Estimates for ideal, clean interfaces

Ru5Si3 (100) on a ZrSi (111) substrate; ML-predicted r²SCAN+rVV10; separation work 3.88 J/m²
P63/mmc Re(10-11) on Pm-3m ScAl3(111); ML-predicted r²SCAN+rVV10; separation work 4.63 J/m²
ScPt3 (110) on a K3Bi (10-10) substrate; ML-predicted r²SCAN+rVV10 (remark: this method failed a lab check: work of separation); separation work 1.48 J/m²
ThN (100) on a HfTe2 (0001) substrate; ML-predicted r²SCAN+rVV10; separation work 1.27 J/m²
Cu2HgSiTe4 (001) on an InGaSb2 (112) [zincblende (110)] substrate; ML-predicted r²SCAN+rVV10; separation work 0.39 J/m²
LaMg3 (100) on a Ti2GaC (0001) substrate; ML-predicted r²SCAN+rVV10; separation work 2.43 J/m²
I4/m Nb5Se4(110) on R-3m RbSmO2(10-11); ML-predicted r²SCAN+rVV10 (remark: this method failed a lab check: work of separation); separation work 0.76 J/m²
OsAl2 (001) on a CaO2 (001) substrate; ML-predicted r²SCAN+rVV10; separation work 7.29 J/m²
TaMoN (001) on a RbCl (100) substrate; ML-predicted r²SCAN+rVV10 (remark: this method failed a lab check: work of separation); separation work 0.44 J/m²
Mg (0001) on a tetragonal GeO2 (100) substrate; ML-predicted r²SCAN+rVV10 (remark: this method failed a lab check: work of separation); separation work 1.95 J/m²
LaCuO2 (01-12) on a Sr3Ti2O7 (001) substrate; ML-predicted r²SCAN+rVV10; separation work 1.08 J/m²
Zr (10-10) on a ZrB12 (110) substrate; ML-predicted r²SCAN+rVV10; separation work 5.15 J/m²
V3S (110) on a Tl2PtCl6 (100) substrate; ML-predicted r²SCAN+rVV10 (remark: this method failed a lab check: work of separation); separation work 0.95 J/m²
monoclinic MoO2 (010) on a Mo5Si3 (110) substrate; ML-predicted r²SCAN+rVV10; separation work 2.83 J/m²
RuAl (111) on a FeCo (110) substrate; ML-predicted r²SCAN+rVV10; separation work 4.15 J/m²
hexagonal YSi2 (10-11) on a TaN (10-11) (P-6m2) substrate; ML-predicted r²SCAN+rVV10; separation work 3.32 J/m²
NbAs (001) on a BaTe3 (001) substrate; ML-predicted r²SCAN+rVV10 (remark: this method failed a lab check: work of separation); separation work 1.96 J/m²
InBi (001) on a Bi2SiO5 (100) substrate; ML-predicted r²SCAN+rVV10 (remark: this method failed a lab check: work of separation); separation work 0.31 J/m²
ZrMo2 (111) on a Nb (110) substrate; ML-predicted r²SCAN+rVV10; separation work 5.38 J/m²
Co3O4 (100) on a PbClF (001) substrate; ML-predicted r²SCAN+rVV10; separation work 0.89 J/m²
Ti5Si3 (10-10) on a Ba3V2O8 (0001) substrate; ML-predicted r²SCAN+rVV10 (remark: this method failed a lab check: work of separation); separation work 0.91 J/m²
Ni3S2 (01-12) on a SmRh (110) substrate; ML-predicted r²SCAN+rVV10; separation work 2.75 J/m²
Ag (100) on a FeAl6 (001) substrate; ML-predicted r²SCAN+rVV10; separation work 2.07 J/m²
Cr3C (010) on a Ga (100) substrate; ML-predicted r²SCAN+rVV10; separation work 3.95 J/m²